Rough figures, taken from calculations and perturbed at random

{"formula": "2H-MoS2", "sg": "P63/mmc", "case": "Se on S's site next to a vacancy of Mo", "xc": "approximate HSE06", "remark": "Se_S–v_Mo(-3) may not be converged; v_Mo(-3) may not be converged", "pair binding energy (> 0 is attractive) for Se_S^× + V_Mo′′′ -> (Se_S-V_Mo)′′′ [eV]": 0.4}
{"formula": "rhombohedral perovskite AlLaO3", "case": "V_O-V_Al associate", "xc": "approximate HSE06", "pair binding energy (> 0 is attractive) for neutral defects [eV]": 7.11}
{"formula": "θ-Al2O3", "case": "Hf diffusing interstitially, q=+4", "xc": "approximate r²SCAN", "remark": "The lowest form distorts the whole of the smaller supercell, so paths through it had only the larger one's lighter search; In r2SCAN a form with the displaced host atom further from the guest, or the host further rearranged, lies up to 0.3 eV below the lowest compact form", "E_m along [0 1 0] [eV]": 2.07}
{"formula": "3C-SiC", "case": "Zn diffusing interstitially, q=+2", "xc": "approximate HSE06", "three-dimensional migration energy [eV]": 1.42}
{"formula": "ZnO", "case": "N_O-Al_Zn associate", "xc": "approximate HSE06", "pair binding energy (> 0 is attractive) for Al_Zn^• + N_O^× -> (Al_Zn-N_O)^• [eV]": 0.12}
{"formula": "Si3N4", "sg": "P63/m", "case": "B migration by the interstitial mechanism, β-phase, charge -1", "xc": "approximate r²SCAN", "E_m along [0 0 1] [eV]": 0.71}
{"formula": "monoclinic ZnGaInO4", "sg": "P2/m", "case": "H_i-Li_Zn associate, ordered alloy", "xc": "approximate HSE06", "pair binding energy (> 0 is attractive) for Li_Zn′ + H_i^• -> (Li_Zn-H_i)^× [eV]": 0.98}
{"formula": "GaN", "case": "Mn_Ga-Ge_Ga associate", "xc": "approximate HSE06", "pair binding energy (> 0 is attractive) for neutral defects [eV]": 2.26}
{"formula": "ZrO2", "sg": "P21/c", "case": "Cl migration by the interstitial mechanism, monoclinic, charge +1", "xc": "approximate r²SCAN", "remark": "The r2SCAN search in 96 sites also met a path whose top is at only about 1.2 eV", "ΔE_m for migration in the (1 0 0) plane [eV]": 1.53}
{"formula": "InP", "case": "O_P-Mg_In associate", "xc": "approximate HSE06", "pair binding energy (> 0 is attractive) for Mg_In′ + O_P^• -> (Mg_In-O_P)^× [eV]": 1.01}
{"formula": "ZnTe", "case": "B diffusing interstitially, q=-1", "xc": "approximate r²SCAN", "three-dimensional migration energy [eV]": 1.09}
{"formula": "2H-WSe2", "sg": "P63/mmc", "case": "vacancy of W next to a vacancy of W", "xc": "approximate HSE06", "remark": "the host may rearrange around v_W–v_W(-1)", "pair binding energy (> 0 is attractive) for V_W′ + V_W^× -> (V_W-V_W)′ [eV]": 2.23}